Estimates, from a fitted model

For each compound: ML-estimated enthalpy of formation [eV/atom]; ML-estimated mean atomic volume [Å³]; ML-estimated Debye temperature [kelvin]; ML-estimated modulus of elasticity [GPa]
copper oxide (CuO3) = -0.17, 11.78, 329, 63
TmN2 = -1.20, 11.29, 425, 265
Cs3Sb1.95Bi0.05Br9 = -1.31, 38.0, 128, 18.1
magnesium arsenide (MgAs) = -0.59, 21.7, 323, 76
Mn3Al9Ga = -0.22, 14.82, 498, 165
cesium potassium bromide (Cs0.61K0.39Br) = -2.07, 40.9, 135, 17.6
CaSb2F12 = -2.74, 14.76, 255, 36.4
hexagonal Sr-Fe compound SrFe2 (P63/mmc, no. 194) = 0.17, 19.94, 246, 67